| crystal | symmetry | system | theory | remark | result |
|---|---|---|---|---|---|
| Li2Ca3Ge2Te4S2 | R-3m | - | ML-r²SCAN+rVV10 | - | K0 47 GPa |
| Zr15Al3Ag2H2O3 | R3 | - | ML-r²SCAN+rVV10 | - | estimated electronic band gap 0.0 eV |
| barium thallium oxide (Ba5Tl6O14) | Cmc21 | (110) surface | ML-r2SCAN meta-GGA | - | surface energy 0.6 J m-2 |
| V6FeNi | Pm-3 | (221) surface | ML-r2SCAN meta-GGA | - | surface energy 3.0 J m-2 |
| Zr0.93La0.07O1.965 glass | - | - | ML-r²SCAN+rVV10 | a learned potential made the glass | Young's modulus 135 GPa |
| Se8Si34Te58 glass | - | - | ML-r²SCAN+rVV10 | a learned potential made the glass | formation energy 0.0 eV/atom |
| amorphous As53Ga41Se6 | - | - | ML-HSE06 hybrid DFT | a learned potential made the glass | estimated bandgap without tail states 2.0 eV |
| Ga13Sb9Se34Te44 glass | - | - | ML-r²SCAN+rVV10 | a learned potential made the glass | volumetric mass density 5.3 g/cm³ |
| Zr | P63/mmc | dilute Fe dopant | ML-r2SCAN meta-GGA | - | heat of solution ΔH_sol from the pure element 1.0 eV |
| largely disordered Pt/amorphous SiO2 interface | - | - | ML-r2SCAN meta-GGA | a learned potential made the glass; this method failed a lab check | effective work function of the metal on the dielectric 5.3 eV |
| lithium titanium niobium nitride (Li2Ti3NbN6) | C2/m | - | ML-r2SCAN meta-GGA | - | formation energy from the elements -1.5 eV/atom |
| C6O2N4F6 | P21/c | - | ML-r2SCAN meta-GGA | - | effective mass (holes) 9 m₀ |